Formula, Symmetry, Case, Theory, Remark, Result
La2Hf3Ge18Ru3N2O18, P21/c, -, ML-DFT-r2SCAN, -, formation enthalpy -1.71 eV per atom
GaN with an a-Nb0.5Zr0.5O1.64N0.41 overlayer, -, -, ML-r²SCAN with hybrid band edges, a learned potential made the glass; this method failed a lab check, conduction band offset (barrier for electrons) 0.37 eV
Ti6InSe, "Amm2, orthorhombic", (001) facet, an ML model of the study of adsorption in HSE06 (starting from r²SCAN's structures), -, hybrid-DFT (HSE06) adsorption energy for *H -1.33 eV
LiPdRuO4, "Imma, orthorhombic", "neutral vacant ruthenium site (VRu), μ_Ru at the Ru-rich limit", ML-DFT-r2SCAN, -, formation energy E_f 3.70 eV